Formula	Space group	Method	Electron effective mass [electron masses]
Pt(NH₃)₂F₂	P1̄, triclinic	ML-r2SCAN+rVV10	1.24
Li3V2In3Te3Se10S3	Cc	ML-r2SCAN+rVV10	2.9
Ba₃AgF₇	P2₁, monoclinic	ML-DFT (r2SCAN)	0.70
weberite-type Gd₃NbO₇	C222₁, orthorhombic	ML-DFT (r2SCAN)	1.76
Fr2YbAgBr6	Fm-3m	ML-r2SCAN+rVV10	7.2
Zr₄Mn₆Sn₂B₁₂Mo₃O₅₃	P1̄, triclinic	ML-r2SCAN+U	6.9
Na3Al2CuBi2O12	Pm	ML-DFT (r2SCAN)	2.01
C₉H₁₁NOS	P1̄, triclinic	ML-r2SCAN+rVV10	4.7